Compound & Symmetry & Functional & Interband ε$_2$ at 0.75 eV \\
\hline
YPt2Si2 & P4/nmm & ML-r2SCAN & 28 \\
tetragonal NiIrSb$_2$ & P4/mbm & ML-r2SCAN & 41 \\
tetragonal CrCo$_2$Ga$_2$ & I4/mmm & ML-r2SCAN & 26 \\
hexagonal Sc$_2$TiB$_6$ & P6/mmm & ML-r2SCAN & 9 \\
YbRh4Zn & F-43m & ML-r2SCAN & 84 \\
TaV2Ni & Ama2 & ML-r2SCAN & 81 \\
Nb6Ag2Pd7Pt & Cm & ML-r2SCAN & 58 \\
monoclinic La$_5$TaN$_6$ & C2/m & ML-r2SCAN & 8 \\
orthorhombic Y$_3$Ni$_2$Ga$_9$ & Immm & ML-r2SCAN & 38 \\
orthorhombic Mn$_5$Ni & Cmmm & ML-r2SCAN & 31 \\
monoclinic Ba$_2$Ga$_2$Ge$_2$P & C2/m & ML-r2SCAN & 14 \\
hexagonal Si$_4$SnPN$_2$ & P$\bar{6}$m2 & ML-r2SCAN & 6 \\
monoclinic La$_2$CuZrN & P2$_1$/m & ML-r2SCAN & 43 \\
tetragonal Ag$_2$AuSbTe$_4$ & I4mm & ML-r2SCAN+rVV10 & 43 \\
Zr3GaCo3SnRu & P6/mmm & ML-r2SCAN & 38 \\
tetragonal CaFe$_4$P$_3$ & P4/mmm & ML-r2SCAN & 32 \\